Machine-learning estimates, not calculations

Compound & Functional & Remark & Work of separation [J/m²] \\
\hline
Fd-3m SrPd2(100) on I4/mmm HfH2(101) & ML-r2SCAN+rVV10 & - & 2.3 \\
trigonal NiTe2(0001)/hexagonal AlN(10-10) stack & ML-r2SCAN+rVV10 & this method failed a lab check: work of separation & 0.7 \\
trigonal ZrTe2(0001)/hexagonal Sc2O2S(0001) stack & ML-r2SCAN+rVV10 & this method failed a lab check: work of separation & 0.3 \\
tetragonal K2PdCl4(001)/rhombohedral Ga3PO7(11-20) stack & ML-r2SCAN+rVV10 & - & 0.7 \\
film of Ga(010) on Na2O(111) (antifluorite structure) & ML-r2SCAN+rVV10 & this method failed a lab check: a work of adhesion's change between two substrates & 0.7 \\
film of Ti(0001) on Ni2B(112) (CuAl2 structure) & ML-r2SCAN+rVV10 & this method has passed no lab check, and failed one on pairs that react & 5.2 \\
tetragonal PdHg(101)/rhombohedral RbTmO2(10-14) stack & ML-r2SCAN+rVV10 & this method failed a lab check: work of separation & 0.7 \\
hexagonal Cr2AlC(0001)/tetragonal CuAl2(101) stack & ML-r2SCAN+rVV10 & - & 4.1 \\
hexagonal NbSi2(0001)/cubic Fe(110) stack & ML-r2SCAN+rVV10 & - & 4.9 \\
cubic GaN(110)/orthorhombic BeO2H2(001) stack & ML-r2SCAN+rVV10 & - & 2 \\
cubic ThP(100)/trigonal CaMg2Bi2(0001) stack & ML-r2SCAN+rVV10 & this method failed a lab check: work of separation & 1.2 \\
orthorhombic SrSn(010)/cubic HfRu(111) stack & ML-r2SCAN+rVV10 & - & 2 \\
cubic MgPd(110)/cubic SrPd2(110) stack & ML-r2SCAN+rVV10 & - & 2.3 \\
hexagonal Ti(10-11)/orthorhombic PtGe2(010) stack & ML-r2SCAN+rVV10 & - & 3.5 \\
film of Nb(110) on Mo2C(101) (ζ-Fe2N structure) & ML-r2SCAN+rVV10 & this method has passed no lab check, and failed one on pairs that react & 4.6 \\
hexagonal ScB2(11-20)/rhombohedral PdCoO2(01-15) stack & ML-r2SCAN+rVV10 & - & 3.7 \\
P-4m2 InGaAs2(001) [zincblende (100)] on C2/m Al2O3(100) & ML-r2SCAN+rVV10 & - & 0.5 \\
hexagonal Hf(0001)/cubic CaF2(110) stack & ML-r2SCAN+rVV10 & this method failed a lab check: work of separation & 0.9 \\
tetragonal IrO2(101)/cubic SrF2(111) stack & ML-r2SCAN+rVV10 & this method failed a lab check: work of separation & 1 \\
orthorhombic NiSi(011)/hexagonal LaCu2(10-11) stack & ML-r2SCAN+rVV10 & - & 3.1 \\
cubic BaNbO3(100)/tetragonal RuO2(100) stack & ML-r2SCAN+rVV10 & - & 2.9 \\
I4/mmm WSi2(001) on Pm-3m MgAu(110) & ML-r2SCAN+rVV10 & - & 2.4 \\
monoclinic Ta2Se3(10-1)/cubic MgAg(110) stack & ML-r2SCAN+rVV10 & - & 0.8 \\
film of TiN(001) on LaPO4(001) (monazite structure) & ML-r2SCAN+rVV10 & this method failed a lab check: a work of adhesion's change between two substrates & 0.9 \\
film of RuAl(110) on ZrSiO4(101) (zircon structure) & ML-r2SCAN+rVV10 & this method failed a lab check: a work of adhesion's change between two substrates & 1.4 \\
cubic ThSe(100)/tetragonal SnO2(110) stack & ML-r2SCAN+rVV10 & this method failed a lab check: work of separation & 3.3 \\
cubic ZrRh3(100)/trigonal Ba3MgNb2O9(01-11) stack & ML-r2SCAN+rVV10 & this method failed a lab check: work of separation & 2.7 \\
film of Cu3Au(111) on Ti-ended Ti2SnC(0001) (211 MAX structure) & ML-r2SCAN+rVV10 & this method has passed no lab check, and failed one on pairs that react & 4.1 \\
cubic TbTe(100)/cubic AgCl(100) stack & ML-r2SCAN+rVV10 & this method failed a lab check: work of separation & 1.1 \\
cubic Nb(110)/rhombohedral KLaTe2(01-12) stack & ML-r2SCAN+rVV10 & this method failed a lab check: work of separation & 1.3 \\
Pm-3m FeRh(110) on P2/c ScTaO4(110) & ML-r2SCAN+rVV10 & this method failed a lab check: work of separation & 1.4 \\
hexagonal Zr(0001)/tetragonal CuGaSe2(101) stack & ML-r2SCAN+rVV10 & this method failed a lab check: work of separation & 2.5 \\